Approximate values from a learned model for materials that may not exist (not first-principles results):

Crystal & Functional & Remark & Formation energy [eV/atom] \\
\hline
amorphous Sr49La30Zr13Hf8 oxide & ML-r²SCAN+rVV10 & a learned potential made the glass & -3.42 \\
non-crystalline Se₀.₅As₀.₃₂Mg₀.₁₈ & ML-r²SCAN+rVV10 & a learned potential made the glass & -0.38 \\
amorphous Sb51H37N12 at 1.936 g/cm³ & ML-r²SCAN+rVV10 & a learned potential made the glass & -0.02 \\
amorphous Ni50Te50 & ML-r²SCAN & a learned potential made the glass & -0.10 \\
non-crystalline Ti₀.₉Ga₀.₁Ox & ML-r²SCAN+rVV10 & a learned potential made the glass & -3.18 \\
non-crystalline Si₀.₄₇H₀.₃₃Ti₀.₁B₀.₁ (1.809 g/cm3) & ML-r²SCAN+rVV10 & a learned potential made the glass & 0.03 \\
non-crystalline Hf₀.₈₄Ba₀.₁₆Ox & ML-r²SCAN+rVV10 & a learned potential made the glass & -3.69 \\
a-Si₀.₃₂Ta₀.₂₉Zr₀.₂₃Ti₀.₁₆ & ML-r²SCAN & a learned potential made the glass & -0.42 \\
non-crystalline Ta₀.₄₂Zr₀.₃₂Ti₀.₂₆Ox & ML-r²SCAN+rVV10 & a learned potential made the glass & -3.29 \\
non-crystalline N₀.₅₁Zr₀.₄₉ (2.428 g/cm3) & ML-r²SCAN+rVV10 & a learned potential made the glass & -1.72 \\
non-crystalline BAlOx (B:Al = 66:34) & ML-r²SCAN+rVV10 & a learned potential made the glass & -2.73 \\
a-Fe₀.₈₄P₀.₁Zr₀.₀₆ & ML-r²SCAN & a learned potential made the glass & -0.04 \\
a-Hf₀.₆₂Fe₀.₃₈ & ML-r²SCAN & a learned potential made the glass & 0.05 \\
non-crystalline Ta₀.₈₂Nb₀.₁Si₀.₀₈Ox & ML-r²SCAN+rVV10 & a learned potential made the glass & -3.01 \\
non-crystalline GaYAlOx (Ga:Y:Al = 80:13:7) & ML-r²SCAN+rVV10 & a learned potential made the glass & -2.34 \\
non-crystalline Y₀.₄₇Si₀.₃₆Ca₀.₁₇Ox & ML-r²SCAN+rVV10 & a learned potential made the glass & -3.49 \\
non-crystalline Ti₀.₄₄Ge₀.₃₃Ta₀.₂₃Ox & ML-r²SCAN+rVV10 & a learned potential made the glass & -2.70 \\
non-crystalline Ge₀.₄₆Se₀.₃₅Te₀.₁₉ & ML-r²SCAN+rVV10 & a learned potential made the glass & -0.06 \\
non-crystalline Se₀.₄₈Te₀.₂₉Ag₀.₂₃ & ML-r²SCAN+rVV10 & a learned potential made the glass & 0.04 \\
non-crystalline C₀.₇H₀.₁₇P₀.₁₃ (1.998 g/cm3) & ML-r²SCAN+rVV10 & a learned potential made the glass & 0.37 \\
amorphous Ta79Co21 oxynitride with 30% N & ML-r²SCAN+rVV10 & a learned potential made the glass & -2.33 \\
amorphous Sn49Ga32Zn11Al8 oxide & ML-r²SCAN+rVV10 & a learned potential made the glass & -1.91 \\
non-crystalline aluminum magnesium oxynitride (Al₀.₇₅Mg₀.₂₅O₀.₅₆₃N₀.₅₄₁) & ML-r²SCAN+rVV10 & a learned potential made the glass & -2.18 \\
a-Co₀.₇₅La₀.₁₈B₀.₀₇ & ML-r²SCAN & a learned potential made the glass & 0.05 \\
non-crystalline P₀.₈₅C₀.₀₉N₀.₀₆ (2.299 g/cm3) & ML-r²SCAN+rVV10 & a learned potential made the glass & 0.15 \\
amorphous Sr45Ti39Mo16 oxide & ML-r²SCAN+rVV10 & a learned potential made the glass & -3.21 \\
amorphous Zr59Hf22Y19 oxide & ML-r²SCAN+rVV10 & a learned potential made the glass & -3.73 \\
non-crystalline silicon niobium oxynitride (Si₀.₈₉Nb₀.₁₁O₀.₂₁₆N₁.₂₂₆) & ML-r²SCAN+rVV10 & a learned potential made the glass & -1.34 \\
amorphous Lu34Se66 & ML-r²SCAN+rVV10 & a learned potential made the glass & -1.62 \\
non-crystalline Se₀.₄₇Sn₀.₄₁Ge₀.₁₂ & ML-r²SCAN+rVV10 & a learned potential made the glass & -0.20 \\
amorphous Bi52Si48 oxynitride with 28% N & ML-r²SCAN+rVV10 & a learned potential made the glass & -1.77 \\
a-Fe₀.₄₄B₀.₃₈W₀.₁₈ & ML-r²SCAN & a learned potential made the glass & 0.02 \\